Estimates, from a fitted model

Columns: ML-estimated volume per atom [Å³]; ML-estimated linear coefficient of thermal expansion [10⁻⁶/K]; ML-estimated heat conductivity [W m⁻¹ K⁻¹]
AgIn(TeO<sub>4</sub>)<sub>2</sub> 13.14 9 3.9
As<sub>5</sub>Ho [P6/mmm, hexagonal] 22.3 11 2.8
SrZn0.05I4Pd0.95O12 15.86 24 1.3
C<sub>9</sub>H<sub>9</sub>Mn 9.90 28 3.4
EuHgGe 24.9 20 2.6
LiV(SiS3)2 [C2/c] 19.54 13 1.9
CuGaH4S2Cl5 19.13 22 0.9
Mg0.86Ba0.14O 11.14 12 5.2